Estimated by a model fitted to DFT

We ran ML-estimated HSE on a pair made of the Na interstitial and substitutional Te on the O site in β-Ga$_{2}$O$_{3}$ (remark: shallow levels aren't counted) and found that its (+5/+3) level relative to the valence band maximum is 0.6 eV.
When Ni migration by the vacancy mechanism in SiC (space group P63mc) (4H, on C's site, paired with a vacancy of C, charge 0) is calculated with ML-HSE, the migration barrier is 4.58 eV.
When a pair made of the F interstitial and substitutional Nb on the Si site in low quartz (SiO$_{2}$) is calculated with ML-HSE, the binding energy for (Nb$_{\mathrm{Si}}$-F$_{\mathrm{i}}$)[0] formed from Nb$_{\mathrm{Si}}$[+1] + F$_{\mathrm{i}}$[−1] (positive = bound) is 2.06 eV.
When a pair made of an Al vacancy and substitutional As on the N site in w-AlN is calculated with ML-HSE, the binding energy for (As$_{\mathrm{N}}$-V$_{\mathrm{Al}}$)[+4] formed from As$_{\mathrm{N}}$[+3] + V$_{\mathrm{Al}}$[+1] (positive = bound) is 6.4 eV.
When the I–vacancy pair moving on the O sublattice in bixbyite In$_{2}$O$_{3}$ (space group #206) (+3 charge state) is calculated with surrogate HSE, the migration barrier is 2.41 eV.
We ran ML-estimated HSE on a pair made of substitutional In on the Zr site and substitutional Ca on the Zr site in m-ZrO$_{2}$ (remark: shallow levels aren't counted) and found that its (0/−1) level relative to the valence band maximum is 0.84 eV.
When a pair made of a substitutional Sn impurity and a substitutional Ru impurity in Ge-I is calculated with ML-estimated HSE (remark: shallow levels aren't counted), the (+1/0) level relative to the valence band maximum is 0.54 eV.
When Se on O's site next to interstitial Li in monoclinic HfO2 (space group P21/c) is calculated with ML-HSE, the binding energy for Fermi level at the host's own trapped hole's level (positive = bound) is -1.61 eV.